Machine-learning estimates, not calculations

estimated r2SCAN meta-GGA gives Fe_i diffusion in monoclinic hafnium oxide (q=+3) a migration barrier of 3.33 eV.
surrogate r2SCAN meta-GGA gives Nb migration by the vacancy mechanism in ZrN in Fm-3m (rock-salt, on N's site, paired with a vacancy of N) a migration barrier of 3.98 eV.
estimated r2SCAN meta-GGA predicts that Pd_i diffusion in anatase titanium dioxide (q=0) has a migration barrier of 0.89 eV.
ML-r2SCAN meta-GGA gives Ta_i diffusion in corundum alumina (q=+3) a migration barrier of 3.34 eV.
ML-estimated r2SCAN meta-GGA predicts that S migration by the interstitial mechanism in SiO2 in P3221 (α-quartz, charge +2) has a migration barrier of 0.76 eV.
ML-r2SCAN meta-GGA gives As_i diffusion in fluorite-type calcium fluoride (q=-1) a migration barrier of 0.73 eV.
ML-HSE06 hybrid DFT gives Ge_i diffusion in zincblende indium phosphide (q=0) a migration barrier of 0.93 eV.
ML-estimated r2SCAN meta-GGA gives W migration by the vacancy mechanism in Ga2O3 in C2/m (β-phase, on Ga's site, paired with a vacancy of Ga, charge -2) a migration barrier of 2.76 eV.
ML-r2SCAN meta-GGA gives vacancy-assisted diffusion of substitutional copper on tin sites in rutile tin dioxide (q=-6) a migration barrier of 1.77 eV.
ML-HSE06 hybrid DFT predicts that vacancy-assisted diffusion of substitutional hafnium on zinc sites in zincblende zinc sulfide (q=-2) has a migration barrier of 1.66 eV.
surrogate HSE06 hybrid DFT gives H migration by the interstitial mechanism in LaAlO3 in R-3c (rhombohedral, charge -1) a migration barrier of 0.9 eV.
surrogate r2SCAN meta-GGA predicts that vacancy-assisted diffusion of substitutional lithium on carbon sites in 4H-silicon carbide (q=-3) has a migration barrier of 3.91 eV.